None of the values below was calculated or measured; each is a machine-learned estimate of what the named method would yield. Some random noise has been added.

Q: What is the surrogate r²SCAN interfacial segregation energy for the Nb$_{3}$Ge/Si(100) interface with the Co interstitial (remark: an idealized interface)? A: -2.3 eV.
The surrogate r²SCAN functional places the interface segregation energy (lowest-energy interface site minus semiconductor bulk site) for substitutional Te at the interface of Ta$_{5}$Si$_{3}$ on SiGe(100) (remark: an idealized interface) at -2.3 eV.
What does surrogate r²SCAN give for the interfacial dopant segregation energy of substitutional C on the Si site in the interfacial region of YSi/SiGe(110) (remark: an idealized interface)? 0.31 eV.
Applied to a single As atom replacing Si at the buried interface of Zr$_{5}$Pb$_{3}$-covered Si(100) (remark: an idealized interface), surrogate r²SCAN gives the segregation energy per dopant atom as -1.1 eV.
For a system consisting of a single Pd interstitial at the junction of WGe$_{2}$ (MoSi2 type) and Si(100) (remark: an idealized interface), the surrogate r²SCAN segregation energy (minimum dopant energy over interface sites minus its energy within the semiconductor) is about -1.6 eV.
For N occupying one Si site sitting between the SiO$_{2}$ film and the Si(100) surface (remark: an idealized interface; a learned potential made the glass), the segregation energy (final minus initial energy as the dopant leaves the semiconductor interior for the best interface site) expected from surrogate r²SCAN is -2.18 eV.
We report the surrogate r²SCAN segregation energy for an interstitial Hf atom at the interface that Si(100) forms with Lu (hcp) (remark: an idealized interface) as about -3.0 eV.
We report the surrogate HSE interstitial binding energy (relative to the existing neutral cluster and a distant neutral interstitial, positive if bound) for H at an interstitial site held at a single Te2V defect in Ge as 2.3 eV.
The short answer is that the surrogate r²SCAN relaxed work of separation for the CuAu(101)/4H-structured SiC(10$\bar{1}$0) junction incorporating S at an areal density of 7.3 nm^-2 (remark: not checked against measurements) is about 0.4 J/m^2.
With the surrogate HSE functional, the pair binding energy (neutral pair from neutral constituents, energy released on pairing) for an interstitial cobalt atom paired with a gold-for-germanium substitution in zinc-blende SiGe (alloy with ordered site occupancy) works out to 1.4 eV.
For reference, the surrogate HSE interstitial binding energy (relative to the existing neutral cluster and a distant neutral interstitial, positive if bound) for an extra Fe atom between lattice sites added to a vacancy with one Al on neighbouring lattice sites in diamond-cubic germanium (#227) is 2.82 eV.
As for an extra B atom between lattice sites in the interfacial region of GdSi/Ge(110) (remark: an idealized interface), the segregation energy (dopant energy at the best interface site minus that inside the semiconductor) with surrogate r²SCAN comes out at -3.73 eV.
